Surrogate-model predictions for materials that may not exist (not calculations)

an ML model of the study of adsorption in HSE06 (starting from r2SCAN's structures) gives the (111) surface of cubic Co2 Cu1 Ge1 (space group Fm-3m) a HSE06 adsorption energy of CO of -2.12 eV.

ML-RPBE gives the (110) surface of cubic Co2 Ga1 Pt1 (space group F-43m) a N adsorption energy (RPBE) of 0.01 eV.

ML-RPBE predicts that the (001) surface of monoclinic Co4 Ga1 (space group P2/m) has a H adsorption energy (RPBE) of -0.21 eV.

ML-RPBE predicts that the (001) surface of PdAuTe4 (space group P2/m) has an O adsorption energy (RPBE) of 1.77 eV.

ML-RPBE predicts that the (0001) surface of rhombohedral Hf4 N2 Ta1 (space group R-3m) has a H adsorption energy (RPBE) of -1.23 eV.

an ML model of the study of adsorption in HSE06+D4 (starting from r2SCAN+rVV10's structures) gives the (010) surface of monoclinic Ag2 Co1 Ge1 S1 Te3 (space group Cm) an E_ads(O) from HSE06+D4 of 1.37 eV.

an ML model of the study of adsorption in HSE06 (starting from r2SCAN+rVV10's structures) predicts that the (20-1) surface of monoclinic Ga5 Ir2 (space group C2/c) has a DFT-HSE06 adsorption energy of atomic sulfur of -1.10 eV.

ML-r²SCAN gives the (001) surface of SrPu2ZrCS5 (space group Cmc21) a r2SCAN-calculated adsorption energy E_ads for OOH of 3.24 eV.

an ML model of the study of adsorption in HSE06+D4 (starting from r2SCAN's structures) predicts that the (30-31) surface of hexagonal barium disilicide (BaSi2) (space group P6/mmm) has an E_ads(H) from HSE06+D4 of -0.29 eV.

ML-RPBE gives the (121) surface of orthorhombic Bi6 Li1 Na1 (space group Imma) a H adsorption energy (RPBE) of 0.47 eV.

an ML model of the study of adsorption in HSE06 (starting from r2SCAN's structures) predicts that the (10-11) surface of Chevrel-phase Mo3S4 has a DFT-HSE06 adsorption energy of atomic sulfur of 0.16 eV.

an ML model of the study of adsorption in HSE06 (starting from r2SCAN's structures) predicts that the (001) surface of triclinic Br3 Li1 Na2 O9 (space group P1) has a DFT-HSE06 adsorption energy of atomic carbon of 4.65 eV.

an ML model of the study of adsorption in HSE06+D4 (starting from r2SCAN's structures) gives the (001) surface of TaSe2Ag (space group Cmmm) an E_ads(S) from HSE06+D4 of -0.12 eV.

ML-r²SCAN predicts that the (10-10) surface of hexagonal Al1 C1 Mg2 (space group P63/mmc) has a r2SCAN-calculated adsorption energy E_ads for CH3 of 0.16 eV.

ML-r²SCAN gives the (10-11) surface of trigonal Cu3 In8 Ni13 (space group P-3) an O adsorption energy (r2SCAN) of 0.10 eV.

ML-r²SCAN predicts that the (411) surface of cubic In1 Pd12 Y4 (space group Im-3m) has a r2SCAN-calculated adsorption energy E_ads for H2O of -0.93 eV.